Properties predicted by machine learning for possibly hypothetical materials.

According to ML-HSE, K₄Rb₂Mo₂WS₁₂(1 0 0) (space group P1) (from the bulk band edges) has a VBM depth below vacuum of 5.5 eV.
At the ML-r²SCAN+rVV10 level, a tantalum carbide (100) contact to monolayer WSSe (S side down) shows an unrelaxed W_sep of 0.7 J m⁻².
At the ML-r²SCAN level, a dilute La solute in Nb (space group Im-3m) shows an enthalpy of solution from the pure element of 2.0 eV.
According to ML-r²SCAN+rVV10, amorphous (In₂O₃)₀.₅₇(Al₂O₃)₀.₄₃ (remark: a learned potential made the glass) has a formation energy per atom (E_form) of -2.4 eV/atom.
At the ML-r²SCAN+U level, Cs₃UCl₆ (space group P2₁/c) shows a predicted bandgap energy of 2.4 eV.
According to ML-r²SCAN, Ga₃Co₈Cu₂Ni₃ (space group P6̄m2) has a predicted bandgap energy of 0.0 eV.
At the ML-r²SCAN with HSE06 band edges level, a missing aluminum atom (v(Al)) in Ni₂Al₂O₅ (space group P2₁/m) (remark: further charges may be stable) shows a (1+/0) defect level above the top of the valence band of 0.7 eV.
According to ML-r²SCAN with HSE06 band edges, platinum monobismuthide deposited on H-terminated diamond(001) (remark: this method failed a lab check) has a barrier height Φ_Bn of 4.9 eV.